- SrLaPt2Mg2 (P-3m1, no. 164): ML-DFT (r2SCAN) bandgap calculated with spin–orbit coupling (SOC) 0.00 eV
- LaAm5N6 (C2/m): ML-DFT (r2SCAN) bandgap calculated with spin–orbit coupling (SOC) 0.00 eV
- Ni3AuSi8 (P3m1): ML-DFT (r2SCAN) bandgap calculated with spin–orbit coupling (SOC) 0.00 eV
- Ag2RuS4 (C2/m, no. 12): ML-hybrid DFT (HSE06) bandgap calculated with spin–orbit coupling (SOC) 0.11 eV
- NiRhZnIn (P-3m1, no. 164): ML-DFT (r2SCAN) bandgap calculated with spin–orbit coupling (SOC) 0.00 eV
- La(MnF4)F2 (P-1, no. 2): ML-hybrid DFT (HSE06) bandgap calculated with spin–orbit coupling (SOC) 3.86 eV
- Ag2SnCu2S (Cmc21): ML-r2SCAN+rVV10 bandgap calculated with spin–orbit coupling (SOC) 0.00 eV
- U3PaI3Cl9 (P42cm): ML-r2SCAN+rVV10 bandgap calculated with spin–orbit coupling (SOC) 0.28 eV
- C12H14BrN5O4 (P-1, no. 2): ML-hybrid DFT (HSE06) bandgap calculated with spin–orbit coupling (SOC) 3.45 eV
- YGdV2O8 (I-4m2, no. 119): ML-hybrid DFT (HSE06) bandgap calculated with spin–orbit coupling (SOC) 4.47 eV
- Ag4SbTe (P4/mmm, no. 123): ML-DFT (r2SCAN) bandgap calculated with spin–orbit coupling (SOC) 0.00 eV
- Na3EuBr6 (R3, no. 146): ML-hybrid DFT (HSE06) bandgap calculated with spin–orbit coupling (SOC) 1.45 eV